Rough figures, taken from calculations and perturbed at random

zinc-blende InP, complex of a Sn-on-In substitution and a S-on-P substitution / approximate HSE06 / (0/2+) CTL above the VBM 1.48 eV
alpha-Al₂O₃, complex of a Mg-on-Al substitution and a C-on-Al substitution / approximate HSE06 / E_b (C_Al′ + Mg_Al′ ⇌ (C_Al-Mg_Al)′′, positive means attraction) -0.19 eV
rhombohedral perovskite AlLaO₃, complex of the H interstitial and a Mg-on-Al substitution / approximate HSE06 / (2-/0) CTL above the VBM 4.82 eV
wurtzite GaN, complex of a Mn-on-Ga substitution and a Ge-on-Ga substitution / approximate HSE06 / E_b (Ge_Ga• + Mn_Ga• ⇌ (Ge_Ga-Mn_Ga)••, positive means attraction) -0.66 eV
ordered Hf₀.₅Zr₀.₅O₂ (Pc, monoclinic), complex of a W-on-Hf substitution and a Sc-on-Hf substitution, an ordered alloy / approximate HSE06 / (0/+) CTL above the VBM 3.56 eV
3C-SiC (F-43m, cubic), complex of the H interstitial and a B-on-C substitution / approximate HSE06 / E_b (neutral defects, positive means attraction) 2.85 eV
Si-I, complex of the F interstitial and substitutional Ge / approximate HSE06 / E_b (Ge_Si× + Fᵢ• ⇌ (Ge_Si-Fᵢ)•, positive means attraction) 0.31 eV
HfO2 (Pca21), La on Hf's site next to Zr on Hf's site / approximate HSE06 / E_b (neutral defects, positive means attraction) 0.03 eV
bixbyite In2O3 (Ia-3), Mg on In's site next to Mg on In's site / approximate HSE06 / E_b (Mg_In′ + Mg_In′ ⇌ (Mg_In-Mg_In)′′, positive means attraction) -0.37 eV
wurtzite ZnO (P63mc), vacancy of Zn next to interstitial H / approximate HSE06 / (0/+) CTL above the VBM 0.35 eV
β-Ga₂O₃ (C2/m, monoclinic), complex of a Li-on-Ga substitution and a F-on-O substitution / approximate HSE06 / (-/0) CTL below the CBM 2.86 eV
wurtzite AlN, migration of the Br interstitial, q = -1 / approximate HSE06 (remark: r2SCAN's barrier changed by +0.30 eV from the smaller supercell to the larger, so it may not be converged in the cell's size) / E_m in the (0 0 1) plane 1.29 eV
monoclinic ZrO₂, complex of the H interstitial and a Sc-on-Zr substitution / approximate HSE06 / E_b (Fermi energy at the conduction band edge, positive means attraction) -0.11 eV
quartz (SiO₂) (P3₂21, trigonal), complex of a Zr-on-Si substitution and a C-on-O substitution / approximate HSE06 / E_b (neutral defects, positive means attraction) -0.83 eV
anatase TiO₂, complex of a vacancy on the O sublattice and a Mg-on-Ti substitution / approximate HSE06 (remark: Mg_Ti–v_O(+2) is lower with its parts further apart; the host may rearrange around Mg_Ti–v_O(+2)) / E_b (Mg_Ti× + V_O•• ⇌ (Mg_Ti-V_O)••, positive means attraction) 0.57 eV
Sc2O3 (Ia-3), Br migration by the interstitial mechanism, bixbyite, charge -1 / approximate HSE06 (remark: In r2SCAN a form with the displaced host atom further from the guest, or the host further rearranged, lies up to 1.2 eV below the lowest compact form) / ΔE_m for 3D migration 1.19 eV